Estimated by a model fitted to DFT

Crystal; Method; Remark; Result
film of cubic NbN (100) on bct Pa (101); ML-estimated r2SCAN+rVV10; -; work per unit area to separate the interface into two free surfaces 3.61 J/m^2
film of cubic ScNiBi (110) on tetragonal BaHI (001); ML-estimated r2SCAN+rVV10; -; work per unit area to separate the interface into two free surfaces 0.35 J/m^2
Li (110) in contact with M′-fergusonite-structured YTaO₄ (1̄11); ML-estimated r2SCAN+rVV10; this method failed a lab check: a work of adhesion's change between two substrates; reversible work per unit area to separate the interface into two free surfaces 1.2 J/m^2
film of cubic SrF₂ (110) on cubic RbI (110); ML-estimated r2SCAN+rVV10; -; work per unit area to separate the interface into two free surfaces 0.36 J/m^2
film of orthorhombic GeS (100) on hexagonal CdS (101̄0); ML-estimated r2SCAN+rVV10; -; work per unit area to separate the interface into two free surfaces 0.4 J/m^2
film of rhombohedral LaAlO₃ (0001) on tetragonal MgF₂ (101); ML-estimated r2SCAN+rVV10; -; work per unit area to separate the interface into two free surfaces 1.28 J/m^2
film of trigonal HfTe₂ (0001) on orthorhombic CaAg (001); ML-estimated r2SCAN+rVV10; -; work per unit area to separate the interface into two free surfaces 1.05 J/m^2
film of cubic CsH (100) on cubic CsHgF₃ (100); ML-estimated r2SCAN+rVV10; -; work per unit area to separate the interface into two free surfaces 1.95 J/m^2
film of tetragonal Ta₂Si (101) on tetragonal Pt₂Si (100); ML-estimated r2SCAN+rVV10; -; work per unit area to separate the interface into two free surfaces 4.01 J/m^2
Ir (111) in contact with FeSi-structured CoSi (110); ML-estimated r2SCAN+rVV10; this method has passed no lab check, and failed one on pairs that react; reversible work per unit area to separate the interface into two free surfaces 4.06 J/m^2
P63/mcm Y5Si3(10-10) on F-43m GaSb(110); ML-estimated r2SCAN+rVV10; this method failed a lab check: work of separation; work per unit area to separate the interface into two free surfaces 2 J/m^2
P63/mmc SrAgP(10-10) on R-3m RbHoS2(10-14); ML-estimated r2SCAN+rVV10; -; work per unit area to separate the interface into two free surfaces 0.7 J/m^2
film of cubic PbTiO₃ (110) on rhombohedral LaAlO₃ (101̄4); ML-estimated r2SCAN+rVV10; -; work per unit area to separate the interface into two free surfaces 3.21 J/m^2
P4132 Mo3Al2C(100) on Fm-3m Ir(100); ML-estimated r2SCAN+rVV10; -; work per unit area to separate the interface into two free surfaces 5.24 J/m^2
I41/amd Zr9S2(001) on P4/mmm FePt(001); ML-estimated r2SCAN+rVV10; -; work per unit area to separate the interface into two free surfaces 4.67 J/m^2
film of orthorhombic AgCuS (110) on rhombohedral Ba₃Nb₂O₈ (011̄2); ML-estimated r2SCAN+rVV10; -; work per unit area to separate the interface into two free surfaces 0.72 J/m^2